Machine-learning estimates for real and hypothetical materials:

We ran ML-r2SCAN with hybrid band edges on the a-Ca₀.₈Ge₀.₂O₁.₂/4H-SiC insulator-semiconductor interface (remark: a learned potential made the glass; this method failed a lab check) and found that its electron barrier is -0.40 eV.

When tetragonal Sr₂TiSnPb₂O₉ [P4mm] is calculated with ML-HSE06, the estimated band gap is 1.14 eV.

We ran ML-r2SCAN with HSE06's shift on 67.1SiO₂-15.6Al₂O₃-17.3CaO glass (mol%) (remark: a learned potential made the glass; this method failed a lab check) and found that its estimated Tauc gap is 6.72 eV.

We ran ML-r2SCAN on a triclinic ZrTiFe(1̄11) slab [P1] and found that its work function is 3.66 eV.